# Neural-network predictions for real and hypothetical materials

ML-r2SCAN+rVV10 run on TiVRe2 (Fm-3m), (110) surface finished: vacuum work function = 4.8 eV
ML-r2SCAN+rVV10 run on GeSbSe3 (R-3, #148), Ge–Sb exchange defect, charge: 0 finished: energy required to interchange two atoms on nearby lattice sites = 1.1 eV
ML-r2SCAN+rVV10 run on Fe(110)/LaScO3(010) interface (remark: this method failed a lab check) finished: work of separation = 1.8 J/m^2
ML-r²SCAN run on Zn2Si2AsP3 (C2), (100) surface, from the bulk band edges finished: E_vac − E_VBM = 5.8 eV